Estimated by a model fitted to DFT

Compound, Space group, Case, Method, Result
β-Ga2O3, C2/m, Ti on Ga's site next to interstitial Ga, surrogate HSE06, "binding energy Eb (Ti_Ga× + Gaᵢ••• -> (Ti_Ga–Gaᵢ)•••, energy released on pairing) 0.41 eV"
bixbyite indium(III) oxide, #206, V_In-Oᵢ, surrogate HSE06, "binding energy Eb (neutral defects, energy released on pairing) 1.52 eV"
monoclinic IGZO (InGaZnO₄), #10, "Sc_Ga-Y_Zn, modeled as an ordered alloy", ML-estimated HSE06, "binding energy Eb (Sc_Ga× + Y_Zn• -> (Sc_Ga–Y_Zn)•, energy released on pairing) 0.09 eV"
2H-molybdenum disulphide, #194, C_S-Liᵢ, estimated HSE06, "binding energy Eb (C_S× + Liᵢ• -> (C_S–Liᵢ)•, energy released on pairing) 0.37 eV"
wurtzite AlN, P63mc, vacancy of N next to a vacancy of N, ML-estimated HSE06, "binding energy Eb (V_N•• + V_N••• -> (V_N–V_N)•••••, energy released on pairing) -1.88 eV"
alpha-quartz SiO2, P3221, Te on O's site next to interstitial K, surrogate HSE06, "binding energy Eb (Te_O× + Kᵢ′ -> (Te_O–Kᵢ)′, energy released on pairing) 1.39 eV"
rutile TiO2, P42/mnm, S on O's site next to interstitial F, ML-predicted HSE06, "binding energy Eb (S_O× + Fᵢ′ -> (S_O–Fᵢ)′, energy released on pairing) 0.2 eV"
monoclinic HZO (HfZrO₄), #7, "W_Hf-V_Hf, modeled as an ordered alloy", surrogate HSE06, "binding energy Eb (W_Hf′ + V_Hf′′′′ -> (W_Hf–V_Hf)′′′′′, energy released on pairing) -0.36 eV"